| Crystal | Method | Remark | Average bond length d_avg [angstrom] |
|---|---|---|---|
| Fe₃₄Ni₂₄Hf₈B₃₄ metallic glass (at.%) | ML-r2SCAN meta-GGA | a learned potential made the glass | 2.41 |